Rough figures, taken from calculations and perturbed at random

Within approximate HSE06, C on O's site next to Y on Hf's site in HfO2 (space group Pca21) (remark: the host may rearrange around C_O–Y_Hf(+5); C_O–Y_Hf(+5) may not be converged; the host may rearrange around C_O–Y_Hf(+3)) is found to have a (+5/+3) transition level above the valence band of 2.07 eV.
Within approximate HSE06, the (Hf_Ga + Va_O) complex in β-Ga2O3 (space group C2/m, no. 12) (remark: Hf_Ga–v_O(+3) has rearranged away from the named sites) is found to have a (+3/+1) transition level above the valence band of 2.7 eV.
Within approximate HSE06, the (Si_Al + Zr_Al) complex in α-Al2O3 (space group R-3c, no. 167) is found to have a (0/−2) transition level above the valence band of 7.54 eV.
Within approximate HSE06, the (C_O + F_O) complex in alpha-quartz SiO2 (remark: the host may rearrange around C_O–F_O(+3); C_O–F_O(+3) may not be converged; C_O–F_O(+1) has rearranged away from the named sites) is found to have a (+3/+1) transition level above the valence band of 1.07 eV.
The (Be_Si + Be_Si) complex in 4H-SiC (space group P63mc, no. 186) was studied in approximate HSE06 (remark: Be_Si–Be_Si can rearrange into a lower defect), where its (−1/−2) double acceptor level above the valence band equals 0.85 eV.